Approximate values from a learned model (not first-principles results)

Calculations on Al2 As2 K2 O7(10-13) (space group P-3m1, #164) with ML-r²SCAN yield a surface energy of 0.83 J/m². Calculations on Ga1 Mn1 Ti2(111) (space group F-43m, #216) with ML-r²SCAN yield a surface energy of 1.96 J/m². Calculations on trigonal chromium(III) sulfide(2-1-14) with ML-r²SCAN yield a surface energy of 0.82 J/m². Calculations on Al4 Si7 Zn1(011) (space group Cmmm, #65) with ML-r²SCAN yield a surface energy of 0.97 J/m². With ML-r²SCAN, we obtain for a (100)-oriented surface of beryllium silicon nitride (BeSiN2) (space group P4_12_12, #92) a surface energy of 2.13 J/m². Calculations on Be4 Ir1(111) (space group Fmmm, #69) with ML-r²SCAN yield a surface energy of 2.01 J/m². With ML-r²SCAN, we obtain for Ba1 Ge1 Se2(10-2) (space group P2_1/c, #14) a surface energy of 0.29 J/m². With ML-r²SCAN, we obtain for Mn13 Ni3(001) (space group Amm2, #38) a surface energy of 1.80 J/m².